These notes report only estimates from a machine-learned model of what the named methods would give, not calculations or measurements. Some random noise has been added.

The short answer is that the ML-estimated HSE complex binding energy (energy cost of separating the pair) for neutral defects for a H–H defect pair (H_i–H_i) in CaF2 (Fm-3m, #225) is 1.7 eV.
Estimated pairing energy (neutral defects, > 0 is attractive) for Si replacing O paired with Sc at an interstitial site (Si_{O}–Sc_{i}) in tetragonal SrTiO3 (I4/mcm) (ML-estimated HSE): 1.6 eV.
In the ML-estimated HSE description of the 1NN complex of a vacancy on the Mo sublattice with substitutional Si on the Mo site in monolayer MoTe2, the neutral-pair binding energy (positive when the pair is more stable than its separate neutral parts) is 0.7 eV.
What does ML-estimated HSE give for the binding energy (positive if they attract) (between neutral defects) of Si on O's site next to interstitial Ru in monoclinic ZrO2 (P21/c)? about 3.32 eV.
The entry for the $\mathrm{Fe_{Zn}}$-$\mathrm{Na_{i}}$ complex in zinc telluride (ZnTe) (F$\bar{4}$3m, No. 216) records the ML-estimated HSE binding energy (energy cost of separating the pair) for neutral pair from neutral constituents as about 0.8 eV.
Checked the ML-estimated HSE association energy for neutral defects (energy released on pairing) for the complex formed by platinum replacing aluminum and vanadium replacing aluminum in alpha-aluminum(III) oxide and got 0.3 eV.
Density functional theory with ML-estimated HSE puts the E_b for neutral pair from neutral constituents (> 0 is attractive) for a Cu–Cr defect pair (Cu_Al–Cr_i) in zinc blende AlAs at about 2.6 eV.
Checked the ML-estimated HSE binding energy (positive if they attract) (between neutral defects) for a vacancy of P next to Au on In's site in zinc-blende InP (F-43m) and got 1.8 eV.
